Machine-learning estimates, not calculations

- monoclinic HfO2, complex formed by the vanadium interstitial and the Li interstitial: ML-HSE06 binding energy (positive if they attract) (Li_i(+1) + vanadium_i(+2) → Li_i–vanadium_i(+3)) -0.31 eV
- wurtzite GaN, complex of the Cr_i defect and one In atom in place of a host Ga atom at nearest-neighbour separation: ML-HSE06 binding energy of the pair in charge state +1 0.1 eV